## Gd₆NpO₁₂ (R-3), (3-2-12)-oriented surface
ML-r2SCAN results
VBM depth below vacuum: 5.0 eV

## Sr₉Cu₂Zn₄O₁₄ (C2/m), (3 1 0)-oriented surface
ML-r2SCAN results
VBM depth below vacuum: 3.4 eV

## LiCuNiF₆ (P4₂nm), (1 1 0)-oriented surface
ML-r2SCAN+U results
VBM depth below vacuum: 8.5 eV

## LaTh₃N₅ (Cmcm), (1 1 0)-oriented surface
ML-r2SCAN results
VBM depth below vacuum: 3.2 eV